Estimated by a model fitted to DFT

Task: estimate the ML-estimated r2SCAN+rVV10 result for Bi2Te3(0001) with a Sb(0001) overlayer (remark: this method failed a lab check: work of separation).
Answer: work of separation 0.39 J/m²

Q: What does ML-estimated r2SCAN+rVV10 give for Fe3O4(100) with a Cu3Au(100) overlayer?
A: The work of separation is 1.72 J/m².

Task: estimate the ML-estimated r2SCAN+rVV10 result for TiSi2(001) (C54 structure) covered by Be(0001) (remark: this method has passed no lab check, and failed one on pairs that react).
Answer: work of separation 2.72 J/m²

Task: estimate the ML-estimated r2SCAN+rVV10 result for RbLaO2(0001) with a RhSi(111) overlayer (remark: this method failed a lab check: work of separation).
Answer: work of separation 0.61 J/m²